Surrogate-model predictions

Formula & Space group & System & Theory & Remark & Result \\
\hline
rhombohedral perovskite LaAlO₃ & - & niobium-rhenium pair (Nb_Al–Re_Al) & ML-hybrid DFT (HSE06) & - & binding energy for Nb_Al[0] + Re_Al[0] -> (Nb_Al-Re_Al)[0] (energy released on pairing) 0.58 eV \\
CaF₂ & Fm3̄m & yttrium-nickel pair (Y_Ca–Niᵢ) & ML-hybrid DFT (HSE06) & shallow levels aren't counted & E(0/+1) - E_VBM 8.01 eV \\
AlN & - & aluminum-arsenic pair (Al_N–As_N) & estimated hybrid DFT (HSE06) & - & binding energy for Al_N[-2] + As_N[0] -> (Al_N-As_N)[-2] (energy released on pairing) 0.5 eV \\
3C-SiC & F-43m & Al on Si's site next to interstitial Co & ML-hybrid DFT (HSE06) & - & binding energy for n-type limit, EF = Ec (energy released on pairing) 0.7 eV \\
Al2O3 & R-3c & Cd migration by the vacancy mechanism, corundum, on Al's site, paired with a vacancy of Al, charge -3 & estimated hybrid DFT (HSE06) & - & migration barrier 2.36 eV \\
diamond-cubic Ge & Fd-3m & Bi on Ge's site next to interstitial Cl & estimated hybrid DFT (HSE06) & - & binding energy for EF = Ev + Eg/2 (energy released on pairing) -0.2 eV \\
alpha-SnO & P4/nmm & N on O's site next to N on O's site & ML-predicted hybrid DFT (HSE06) & - & binding energy for N_O[-1] + N_O[-1] + 2 h⁺ -> (N_O-N_O)[0] (energy released on pairing) 0.56 eV \\
Y3Al5O12 & Ia-3d & Mo migration by the interstitial mechanism, garnet, charge +3 & estimated DFT (r2SCAN) & - & migration barrier 1.43 eV \\
Si & - & tellurium-cobalt pair (Te_Si–Coᵢ) & ML-estimated hybrid DFT (HSE06) & - & binding energy for neutral defects (energy released on pairing) 0.45 eV \\
zinc-blende GaSb & F-43m & Be on Ga's site next to interstitial O & ML-estimated hybrid DFT (HSE06) & - & binding energy for Be_Ga[-1] + Oᵢ[0] -> (Be_Ga-Oᵢ)[-1] (energy released on pairing) 0.33 eV \\
cassiterite (SnO₂) & - & calcium-gallium pair (Ca_Sn–Ga_Sn) & ML-predicted hybrid DFT (HSE06) & - & binding energy for Ca_Sn[0] + Ga_Sn[0] -> (Ca_Sn-Ga_Sn)[0] (energy released on pairing) 1.13 eV \\
monoclinic HfO₂ & P2₁/c & boron-silicon pair (B_Hf–Si_Hf) & ML-hybrid DFT (HSE06) & - & binding energy for B_Hf[+1] + Si_Hf[+1] -> (B_Hf-Si_Hf)[+2] (energy released on pairing) 1.1 eV \\
GaN & - & silver-boron pair (Ag_Ga–B_Ga) & ML-estimated hybrid DFT (HSE06) & - & binding energy for p-type limit, EF = Ev (energy released on pairing) 0.55 eV \\
InGaZnO4 & P2/m & Ta migration by the interstitial mechanism, ordered crystalline, charge +3 & surrogate DFT (r2SCAN) & - & migration barrier 1.17 eV \\
2H-MoS₂ & P6₃/mmc & antimony-vacancy pair (Sb_Mo–Va_S) & ML-estimated hybrid DFT (HSE06) & - & binding energy for Sb_Mo[-1] + Va_S[0] -> (Sb_Mo-Va_S)[-1] (energy released on pairing) 0.39 eV \\
quartz (SiO₂) & P3₂21 & boron-calcium pair (B_Si–Ca_Si) & surrogate hybrid DFT (HSE06) & shallow levels aren't counted & E(-3/-2) - E_VBM 5.01 eV \\
zinc-blende BN & F4̄3m & boron-vacancy-assisted migration of boron-site strontium, net charge -4 & ML-hybrid DFT (HSE06) & - & migration barrier 3.71 eV \\
ZnSe & F-43m & C migration by the interstitial mechanism, zinc-blende, charge 0 & ML-DFT (r2SCAN) & - & migration barrier 0.97 eV \\
tungstenite (WS₂) & P6₃/mmc & lithium-yttrium pair (Li_W–Y_W) & ML-estimated hybrid DFT (HSE06) & shallow levels aren't counted & E(-1/0) - E_VBM 0.39 eV \\
zinc-blende GaP & F-43m & Be on Ga's site next to Ti on Ga's site & ML-predicted hybrid DFT (HSE06) & shallow levels aren't counted & E(-1/0) - E_VBM 1.31 eV \\
β-Ga₂O₃ & - & molybdenum-lithium pair (Mo_Ga–Liᵢ) & ML-hybrid DFT (HSE06) & - & binding energy for Mo_Ga[+3] + Liᵢ[+1] -> (Mo_Ga-Liᵢ)[+4] (energy released on pairing) -1.01 eV \\
A-type La₂O₃ & - & phosphorus-silicon pair (P_O–Si_La) & ML-estimated hybrid DFT (HSE06) & - & binding energy for P_O[+7] + Si_La[+1] -> (P_O-Si_La)[+8] (energy released on pairing) 0.94 eV \\
HfZrO₄ & Pc & tellurium-vacancy pair (Te_O–Va_Hf), chemically ordered alloy & surrogate hybrid DFT (HSE06) & - & binding energy for EF = Ev + Eg/2 (energy released on pairing) 2.77 eV \\
zinc-blende SiGe & F4̄3m & copper-iron pair (Cu_Si–Fe_Ge), chemically ordered alloy & estimated hybrid DFT (HSE06) & - & binding energy for EF = Ev + Eg/2 (energy released on pairing) 1 eV \\